Surrogate-model predictions

crystal  method  remark  work of separation (WoS) [J/m2]
orthorhombic CaNb2O4(010)/tetragonal platinum(II) sulfide (110) interface  ML-predicted r2SCAN+rVV10  -  1.8
orthorhombic AuSn4(001)/trigonal calcium iodide (0001) interface  ML-predicted r2SCAN+rVV10  this method failed a lab check: work of separation  0.2
hexagonal lutetium(0001)/triclinic magnesium pyrovanadate (001) interface  ML-predicted r2SCAN+rVV10  this method failed a lab check: work of separation  3.1
R-3 Pd20Te7(11-20) on P63/mmc Ti(10-10)  ML-predicted r2SCAN+rVV10  -  4.3
orthorhombic neodymium scandate (101)/orthorhombic cesium lead bromide (010) interface  ML-predicted r2SCAN+rVV10  -  1.1
cubic PrMg(111)/silicon carbide (111)A (F-43m) interface  ML-predicted r2SCAN+rVV10  this method failed a lab check: work of separation  3.8
rhombohedral sodium nitrate (0001)/tetragonal Ba2TiSi2O8(100) interface  ML-predicted r2SCAN+rVV10  -  0.8
cubic cobalt(100)/tetragonal MnPd(001) interface  ML-predicted r2SCAN+rVV10  -  4.4
trigonal palladium thiophosphate (0001)/trigonal tin diselenide (0001) interface  ML-predicted r2SCAN+rVV10  -  0.1
I4/mcm Ta2Si(211) on Im-3m Na(111)  ML-predicted r2SCAN+rVV10  -  1.3
R-3m As(0001) on Fm-3m Li2O(111)  ML-predicted r2SCAN+rVV10  this method failed a lab check: work of separation  0.3
R-3m Y2C(0001) on R3c Ag3AsS3(11-20)  ML-predicted r2SCAN+rVV10  this method failed a lab check: work of separation  2.7